{"formula": "Ba₃GaGe₃N₂Sb", "sg": "P312", "xc": "ML-DFT (r2SCAN)", "predicted Eg [eV]": 0.03}
{"formula": "CaPb2S9", "sg": "Aea2", "xc": "ML-r2SCAN+rVV10", "electron effective mass [m_e]": 0.77}
{"formula": "Br₈Na₃Tl₃W", "sg": "R3̄m", "xc": "ML-r2SCAN+U+rVV10", "electron effective mass [m_e]": 0.67}
{"formula": "a-SiLaYOx (Si:La:Y = 52:26:22)", "xc": "ML-hybrid DFT (HSE06)", "remark": "a learned potential made the glass", "predicted bandgap with tail states [eV]": 5.76}
{"formula": "O₈Si₃Zr", "sg": "I4̄2m", "xc": "ML-DFT (r2SCAN)", "optical dielectric constant": 3.18}
{"formula": "Li₂Lu₂O₇Sr", "sg": "Cmcm", "xc": "ML-hybrid DFT (HSE06)", "predicted Eg [eV]": 4.49}
{"formula": "LaSe in contact with CdTe(001)", "xc": "ML-DFT (r2SCAN)", "interface energy per unit area [J/m2]": -0.25}
{"formula": "hexagonal Nb₅N₆(0001) on top of tetragonal ZrO₂(001), fit 3", "xc": "ML-r2SCAN+rVV10 with HSE06 band edges", "remark": "this method failed a lab check", "electron Schottky barrier [eV]": 0.87}
{"formula": "Cu₂Hg₂O₅", "sg": "I4₁/a", "case": "Co_Cu", "xc": "ML-hybrid DFT (HSE06)", "remark": "further charges may be stable", "(0/-1) charge transition level above the VBM [eV]": 1.39}
{"formula": "a-HfAlOx (Hf:Al = 55:45)", "xc": "ML-r2SCAN+rVV10", "remark": "a learned potential made the glass", "dens. [g/cm3]": 7.20}
{"formula": "Bi₂O₆Te", "sg": "Aea2", "case": "(Bi_Te + Te_Bi) defect complex, charge: 0", "xc": "ML-DFT (r2SCAN)", "energy required to interchange two atoms on nearby lattice sites [eV]": 2.31}
{"formula": "a-Sn-Ga-In-O (cation ratio Sn:Ga:In = 55:28:17)", "xc": "ML-r2SCAN+rVV10", "remark": "a learned potential made the glass", "Young's modulus (Y) [GPa]": 127}